Estimates for ideal, clean interfaces

compound  functional  remark  result
VRh3(111) on top of rhombohedral MoS2(0001)  surrogate r²SCAN+rVV10  this method failed a lab check: work of separation  work per unit area to separate the interface into two free surfaces 1.77 J/m²
ScAl3(110) on top of NbSi2(10-10)  surrogate r²SCAN+rVV10  -  work per unit area to separate the interface into two free surfaces 2.65 J/m²
C2/m BiS2(10-1) on P4/nmm AgLaOS(102)  surrogate r²SCAN+rVV10  -  work per unit area to separate the interface into two free surfaces 1.08 J/m²
Hf(0001) on ZnTiO3(10−14) (ilmenite structure)  surrogate r²SCAN+rVV10  this method failed a lab check: a work of adhesion's change between two substrates  reversible work per unit area to separate the interface into two free surfaces 2.86 J/m²
MnAs(10-10) on top of cubic ZnS(100)  surrogate r²SCAN+rVV10  this method failed a lab check: work of separation  work per unit area to separate the interface into two free surfaces 0.75 J/m²
Pd(001)/TiAl-ended Ti3AlN(111)  surrogate r²SCAN+rVV10  this method has passed no lab check, and failed one on pairs that react  reversible work per unit area to separate the interface into two free surfaces 5.22 J/m²
rhombohedral Ga2O3(0001) on top of RbIO3(11-20)  surrogate r²SCAN+rVV10  -  work per unit area to separate the interface into two free surfaces 0.81 J/m²
In(101)/AlF3(11−20)  surrogate r²SCAN+rVV10  this method failed a lab check: a work of adhesion's change between two substrates  reversible work per unit area to separate the interface into two free surfaces 0.24 J/m²
Zr5Si3(10-10) on top of CaF2(110)  surrogate r²SCAN+rVV10  this method failed a lab check: work of separation  work per unit area to separate the interface into two free surfaces 1.22 J/m²
LaGa2(10-11) on top of MoP(10-10)  surrogate r²SCAN+rVV10  -  work per unit area to separate the interface into two free surfaces 2.21 J/m²
La(111)/NaF(110)  surrogate r²SCAN+rVV10  this method failed a lab check: a work of adhesion's change between two substrates  reversible work per unit area to separate the interface into two free surfaces 0.79 J/m²
Ba2SnO4(001) on top of SrF2(111)  surrogate r²SCAN+rVV10  -  work per unit area to separate the interface into two free surfaces 0.34 J/m²
Si(111) on top of Ba2ZnAs2(110)  surrogate r²SCAN+rVV10  -  work per unit area to separate the interface into two free surfaces 1.24 J/m²
Pnma Sr3SiO(010) on F-43m BeS(100)  surrogate r²SCAN+rVV10  -  work per unit area to separate the interface into two free surfaces 2.19 J/m²
HoS(100) on top of cubic CdS(100)  surrogate r²SCAN+rVV10  this method failed a lab check: work of separation  work per unit area to separate the interface into two free surfaces 1.04 J/m²
Cr3C2(100) on top of WSe2(0001)  surrogate r²SCAN+rVV10  this method failed a lab check: work of separation  work per unit area to separate the interface into two free surfaces 1.36 J/m²
Pd2Ge(11-21) on top of Ag2F(01-11)  surrogate r²SCAN+rVV10  -  work per unit area to separate the interface into two free surfaces 1.66 J/m²
Im-3m Li(100) on Pm-3m YbIn(111)  surrogate r²SCAN+rVV10  -  work per unit area to separate the interface into two free surfaces 1.71 J/m²
Cmce Ga(100) on P63mc CdS(11-20)  surrogate r²SCAN+rVV10  this method failed a lab check: work of separation  work per unit area to separate the interface into two free surfaces 0.7 J/m²
Tl(0001) on LiTaO3(11−20) (lithium niobate structure)  surrogate r²SCAN+rVV10  this method failed a lab check: a work of adhesion's change between two substrates  reversible work per unit area to separate the interface into two free surfaces 0.47 J/m²
TiO2(100) (P4_2/mnm) on top of SrMg2Bi2(10-11)  surrogate r²SCAN+rVV10  -  work per unit area to separate the interface into two free surfaces 0.71 J/m²
MoP(10-11) on top of NbB(010)  surrogate r²SCAN+rVV10  -  work per unit area to separate the interface into two free surfaces 4.4 J/m²
NiSi2(110) on top of Ca2SnO4(101)  surrogate r²SCAN+rVV10  this method failed a lab check: work of separation  work per unit area to separate the interface into two free surfaces 1.51 J/m²
ZrB2(10-11) on top of NiO(100)  surrogate r²SCAN+rVV10  this method failed a lab check: work of separation  work per unit area to separate the interface into two free surfaces 1.9 J/m²
NiBr2(0001) on top of hexagonal GaN(0001)B  surrogate r²SCAN+rVV10  -  work per unit area to separate the interface into two free surfaces 0.52 J/m²
MgPd(110) on top of Hf(10-11)  surrogate r²SCAN+rVV10  -  work per unit area to separate the interface into two free surfaces 3.06 J/m²
P42/nmc Nb4O5(100) on R-3m RbSmSe2(10-14)  surrogate r²SCAN+rVV10  this method failed a lab check: work of separation  work per unit area to separate the interface into two free surfaces 1.53 J/m²
P-6m2 ZrTe(10-11) on Pnma Ir2Si(010)  surrogate r²SCAN+rVV10  -  work per unit area to separate the interface into two free surfaces 3.29 J/m²
VB2(10-12) on top of NbP(001)  surrogate r²SCAN+rVV10  -  work per unit area to separate the interface into two free surfaces 4.23 J/m²
CoO(100) on top of HfSiO4(110)  surrogate r²SCAN+rVV10  -  work per unit area to separate the interface into two free surfaces 1.07 J/m²
Pd2Ge(11-21) on top of NiSi(111)  surrogate r²SCAN+rVV10  -  work per unit area to separate the interface into two free surfaces 3.03 J/m²
I-42m Cu2WS4(001) on R-3m B6O(01-12)  surrogate r²SCAN+rVV10  -  work per unit area to separate the interface into two free surfaces 1.26 J/m²